Estimates for ideal, clean interfaces

## Cu<sub>2</sub>CdSiTe<sub>4</sub>(110) covered by ThSe<sub>2</sub>(101)
ML-r2SCAN+rVV10 results
work of separation: 0.47 J/m²

## rhombohedral BaTiO<sub>3</sub>(11-20) covered by Si(100)
ML-r2SCAN+rVV10 results
work of separation: 1.94 J/m²

## R-3m RbHoSe2(10-11) on R-3m MgCN2(01-12)
ML-r2SCAN+rVV10 results
work of separation: 0.3 J/m²

## PtSe<sub>2</sub>(0001) covered by Tm(0001)
ML-r2SCAN+rVV10 results
work of separation: 2.68 J/m²